rhombohedral La₃Ac₂H₁₅ (R-3m, No. 166) | ML-HSE | electronic permittivity: 6.20
Cd2SeS (R3m) | ML-r2SCAN+rVV10 | bulk modulus: 58 GPa